Surrogate-model predictions for known or invented materials (not first-principles results)

- W2BeMgO6 [No. 160], at a temperature of 300 K: ML-r²SCAN+U frequency at which the normalised accumulated lattice thermal conductivity reaches 90% 149 cm⁻¹
- C16H18Ru2O3 [P21]: ML-r²SCAN+rVV10 valence-band density-of-states effective mass 15.4 m₀
- GeS [P-1]: ML-r²SCAN+rVV10 energy of the next conduction band above the lowest one 0.53 eV
- Rh2PtS6 [No. 162]: ML-r²SCAN+rVV10 imaginary part of the dielectric constant due to interband transitions at 1 eV 15.3
- CaCoH3 [Pm-3m]: ML-r²SCAN+SOC r2SCAN band gap with spin-orbit coupling 0.98 eV
- Ca2O3 [R-3]: ML-DFT (r2SCAN) refr. index 1.79
- ScPS [No. 139]: ML-DFT (r2SCAN) spectral extent of optical hyperbolicity 1.138 eV
- ZnCd3Te4 [No. 121], at a temperature of 300 K: ML-r²SCAN+rVV10 median heat-carrier lifetime 79 ps